ML estimates for possibly hypothetical materials (not first-principles results).

| Compound | Functional | Remark | Result |
|---|---|---|---|
| amorphous (Ta₂O₅)₀.₂₈₂(La₂O₃)₀.₂₄₄(GeO₂)₀.₄₇₃ | ML-HSE06 hybrid DFT | a learned potential made the glass | estimated gap with tail states 5.0 eV |
| amorphous (Ga₂O₃)₀.₇₁(Al₂O₃)₀.₂₉ | ML-r2SCAN meta-GGA | a learned potential made the glass | estimated gap with tail states 3.3 eV |
| amorphous (TiO₂)₀.₄₆(MgO)₀.₄₂₈(La₂O₃)₀.₀₇(SiO₂)₀.₀₄₃ | ML-HSE06 hybrid DFT | a learned potential made the glass | estimated gap with tail states 4.5 eV |
| amorphous Sc₀.₇₇Ga₀.₂₃O₁.₀₉₁N₀.₂₇₃ | ML-HSE06 hybrid DFT | a learned potential made the glass | estimated gap with tail states 3.9 eV |
| amorphous Ge₀.₈₇Al₀.₁₃O₁.₄₅₆N₀.₃₂ | ML-HSE06 hybrid DFT | a learned potential made the glass | estimated gap with tail states 3.8 eV |
| amorphous Ge₉Si₂₃Te₆₈ | ML-HSE06 hybrid DFT | a learned potential made the glass | estimated gap without tail states 1.6 eV |
| amorphous (SiO₂)₀.₇₇₃(La₂O₃)₀.₁₆(Y₂O₃)₀.₀₆₇ | ML-r2SCAN meta-GGA | a learned potential made the glass | estimated gap with tail states 4.6 eV |
| amorphous Si47La32Sc21 oxynitride with 25% N | ML-r2SCAN meta-GGA | a learned potential made the glass | estimated gap with tail states 3.3 eV |
| amorphous (SiO₂)₀.₇₈(Y₂O₃)₀.₁₄(Ta₂O₅)₀.₀₇₉ | ML-r2SCAN meta-GGA | a learned potential made the glass | estimated gap with tail states 4.2 eV |
| amorphous Sc₀.₄₁Si₀.₃₈Ta₀.₂₁O₁.₃₁₂N₀.₃₉₂ | ML-HSE06 hybrid DFT | a learned potential made the glass | estimated gap with tail states 4.0 eV |
| amorphous Al40Mg26Sr22Si12 oxide | ML-HSE06 hybrid DFT | a learned potential made the glass | estimated gap with tail states 4.9 eV |
| amorphous As₁₇Sb₁₁Se₇₂ | ML-HSE06 hybrid DFT | a learned potential made the glass | estimated gap without tail states 1.8 eV |
| amorphous Al₀.₄₇Ti₀.₄₂Ta₀.₁₁O₁.₄₆₃N₀.₂₃₈ | ML-r2SCAN meta-GGA | a learned potential made the glass | estimated gap with tail states 2.5 eV |
| amorphous Si80Y20 oxynitride with 7% N | ML-HSE06 hybrid DFT | a learned potential made the glass | estimated gap with tail states 5.2 eV |
| amorphous Ga₁₁Si₃As₇Te₇₉ | ML-HSE06 hybrid DFT | a learned potential made the glass | estimated gap without tail states 1.3 eV |
| amorphous Si51Y34Ta10Sc5 oxide | ML-HSE06 hybrid DFT | a learned potential made the glass | estimated gap with tail states 5.5 eV |